ML-HSE06 gives a-Ga26As7Si9Se48Te10 (remark: a learned potential made the glass) an estimated gap without tail states of 2.3 eV.

ML-r2SCAN predicts that CsRb2ReO4 (cesium rubidium rhenium oxide) in I-4 has a mean electron mass of 2.5 m_e.